Estimated by a model fitted to DFT

* ZnSe, pair made of a tellurium-on-selenium substitution and a copper-on-zinc substitution: surrogate HSE06 E_bind (energy released on pairing) for (Cu_Zn–Te_Se)× from Cu_Zn× + Te_Se× 0.32 eV
* α-quartz SiO₂ in P3₂21, pair made of a silicon monovacancy and a zinc-on-silicon substitution: ML-predicted HSE06 E_bind (energy released on pairing) for neutral pair from neutral constituents 2.68 eV
* baddeleyite-type HfO₂, pair made of a vanadium interstitial and a copper interstitial: ML-predicted HSE06 E_bind (energy released on pairing) for neutral pair from neutral constituents 1.01 eV
* ZnTe, pair made of a silicon-on-tellurium substitution and a phosphorus-on-tellurium substitution: ML-predicted HSE06 E_bind (energy released on pairing) for Fermi level at the valence band maximum 0.35 eV
* Si, pair made of a lithium interstitial and substitutional vanadium: ML-estimated HSE06 E_bind (energy released on pairing) for Fermi level at the conduction band minimum 0.79 eV
* α-Al2O3 in R-3c, P on Al's site next to P on Al's site: ML-HSE06 E_bind (energy released on pairing) for Fermi level at the valence band maximum -1.35 eV
* C in Fd-3m, Ga on C's site next to N on C's site: ML-HSE06 E_bind (energy released on pairing) for (Ga_C–N_C)× from Ga_C′ + N_C• 3.02 eV
* baddeleyite (ZrO₂), pair made of an iron-on-zirconium substitution and a carbon-on-oxygen substitution: estimated HSE06 E_bind (energy released on pairing) for (C_O–Fe_Zr)′′′′ from C_O′′ + Fe_Zr′′ -1.01 eV
* 2H-WSe2 in P63/mmc, As on W's site next to interstitial vanadium (V, which isn't a vacancy): ML-predicted HSE06 E_bind (energy released on pairing) for neutral pair from neutral constituents 1.69 eV
* AlAs, pair made of a chromium interstitial and interstitial aluminum: ML-predicted HSE06 E_bind (energy released on pairing) for (Alᵢ–Crᵢ)× from Alᵢ• + Crᵢ× + e⁻ 0.85 eV
* cubic Y₂O₃, pair made of a tin-on-yttrium substitution and a silicon-on-yttrium substitution: ML-estimated HSE06 E_bind (energy released on pairing) for neutral pair from neutral constituents 2.39 eV
* 4H-SiC, pair made of a titanium-on-silicon substitution and a palladium-on-carbon substitution: ML-HSE06 E_bind (energy released on pairing) for neutral pair from neutral constituents 0.92 eV